Properties predicted by machine learning for real and hypothetical materials

We ran ML-r2SCAN+U on the (101) surface of WO(SO4) (Pnma) and found that its filled surface-state level above Ev is 0.408 eV.
When Zr2BSb (P63/mmc) is calculated with ML-r²SCAN, the solar absorptance of an opaque sample is 45.9 %.
When α-Nd2S3(101) covered by fcc gold(100), lattice match 3 is calculated with ML-r2SCAN+rVV10 with HSE06 band edges (remark: this method failed a lab check; 4f levels left out), the hole Schottky barrier is 1.11 eV.
We ran ML-r²SCAN on Zr8BN2 (C2/m) and found that its volume is 18.1 Å3/atom.
When Cu2AlGeS4 (I-42m) is calculated with ML-r²SCAN, the Im ε_inter at ħω = 0.5 eV is 2.52.
When Si28Ta24S48 glass is calculated with ML-r2SCAN+rVV10 (remark: a learned potential made the glass), the mean coordination number ⟨r⟩ is 4.9.
We ran ML-r2SCAN+rVV10 on AuRbGeSe3 (C2/m) and found that its formation energy with SOC is -0.59 eV/atom.
When Au3Pr4Se8 (C2) is calculated with ML-r2SCAN+rVV10, the Im ε_inter at ħω = 1.25 eV is 2.82.
When Ta2Nb3In (P4/mmm) is calculated with ML-r²SCAN, the Poisson ratio is 0.347.
We ran ML-r2SCAN+rVV10 on C19H16AuClS2 (Cc) and found that its estimated min. direct gap (incl. SOC) is 2.57 eV.
We ran ML-r²SCAN on AlGaSr2 (P21/m) and found that its Im ε_inter at ħω = 0.5 eV is 26.8.
We ran ML-r2SCAN+U on FeLiK2F6 (Fm-3m) and found that its second-order elastic constant C12 is 32 GPa.